| formula | theory | remark | rigid work of separation [J/m²] |
|---|---|---|---|
| crystalline Zr3Mg gate on a-ZrO2, with 4.5 interfacial O atoms per nm² | ML-r2SCAN meta-GGA | a learned potential made the glass | 3.66 |
| VZr gate on a-Al2O3 | ML-r2SCAN meta-GGA | a learned potential made the glass | 3.62 |
| La3Sb gate on a-ZrO2, with 7 interfacial O atoms per nm² | ML-r2SCAN meta-GGA | a learned potential made the glass | 3.88 |
| ScTi gate on a-Al2O3, with 7 interfacial O atoms per nm² | ML-r2SCAN meta-GGA | a learned potential made the glass | 2.71 |
| crystalline Au3Al on amorphous SiO2 | ML-r2SCAN meta-GGA | a learned potential made the glass | 0.42 |
| Ga3Si gate on a-HfO2 | ML-r2SCAN meta-GGA | a learned potential made the glass | 1.13 |
| crystalline MoSi gate on a-ZrO2 | ML-r2SCAN meta-GGA | a learned potential made the glass | 1.72 |
| AlCo gate on a-HfSiO4 | ML-r2SCAN meta-GGA | a learned potential made the glass | 1.24 |
| largely disordered NiTl on amorphous HfO2 | ML-r2SCAN meta-GGA | a learned potential made the glass | 0.49 |
| crystalline IrRu gate on a-ZrO2 | ML-r2SCAN meta-GGA | a learned potential made the glass | 1.63 |
| crystalline TaAlN2 gate on a-ZrO2, with 7 interfacial O atoms per nm² | ML-r2SCAN meta-GGA | a learned potential made the glass | 4.97 |
| crystalline Ti3ZrN4 on amorphous HfO2 with 7 O/nm² between them | ML-r2SCAN meta-GGA | a learned potential made the glass | 4.63 |
| Mo3Pd gate on a-Al2O3 | ML-r2SCAN meta-GGA | a learned potential made the glass | 1.77 |
| crystalline MoPdN2 gate on a-Al2O3, with 2 interfacial O atoms per nm² | ML-r2SCAN meta-GGA | a learned potential made the glass | 2.33 |
| crystalline CoV gate on a-Al2O3, with 7 interfacial O atoms per nm² | ML-r2SCAN meta-GGA | a learned potential made the glass | 2.05 |
| AlIr gate on a-Al2O3, with 4.5 interfacial O atoms per nm² | ML-r2SCAN meta-GGA | a learned potential made the glass | 3.33 |